Q: What does ML-DFT (r2SCAN) give for Ba3La2Ge4 (P21/c, #14)?
A: The K0 is 37.8 GPa.

Task: estimate the ML-DFT (r2SCAN) result for Nb3V2Si3 (P63/mcm, #193).
Answer: K0 197 GPa

Task: estimate the ML-DFT (r2SCAN) result for Cu2ZnTe2S (P2/c).
Answer: K0 49.3 GPa

Q: What does ML-DFT (r2SCAN) give for RhAu2Bi4 (C2/m, #12)?
A: The K0 is 74 GPa.

Q: What does ML-r2SCAN+rVV10 give for VGa2Al (P3121, #152)?
A: The K0 is 125 GPa.

Q: What does ML-DFT (r2SCAN) give for Y3O4Br (Cmcm)?
A: The K0 is 99 GPa.

Task: estimate the ML-DFT (r2SCAN) result for La3Li2Zn (Pnma, #62).
Answer: K0 25.9 GPa

Q: What does ML-DFT (r2SCAN) give for Tl2PtAs (Cmcm, #63)?
A: The K0 is 43.0 GPa.